Learned estimates of DFT results (not calculations)

Compound; Symmetry; System; Functional; Remark; Result
LiSm2YTe5; Immm; -; ML-r²SCAN and r²SCAN+rVV10; -; clamped-ion dielectric permittivity ε(∞) 8.6
POF; R-3; Tm on the P site; ML-HSE06 hybrid DFT; "further charges may be stable; 4f levels left out"; ε(0/1+) − E_v 0.93 eV